Machine-learning estimates, not calculations

compound & functional & remark & interfacial work of separation [J/m^2] \\
\hline
Pm-3m TlCl(110) with a P4_2/mnm TiO2(100) overlayer & surrogate r²SCAN+rVV10 & - & 0.37 \\
I4/mcm BaTe2(100) with a P6_3mc CdSe(0001)A overlayer & surrogate r²SCAN+rVV10 & - & 0.6 \\
Cmcm Hf3AlN(001) on R3m MoS2(0001) & surrogate r²SCAN+rVV10 & this method failed a lab check: work of separation & 1.73 \\
Fddd RuGa2(001) with a R-3 ZnPdF6(0001) overlayer & surrogate r²SCAN+rVV10 & - & 3.05 \\
I4_1/amd Zr9S2(001) with a Fm-3m Pd(100) overlayer & surrogate r²SCAN+rVV10 & - & 5.03 \\
Fm-3m Au(100) with a Fm-3m NbC(100) overlayer & surrogate r²SCAN+rVV10 & - & 1.98 \\
P63/mmc Zr3Al3C5(0001) on I41/amd Mo2N(001) & surrogate r²SCAN+rVV10 & - & 3 \\
P6_3/mcm Ti5Si3(10-10) with a Pm-3m SrMg(111) overlayer & surrogate r²SCAN+rVV10 & - & 2 \\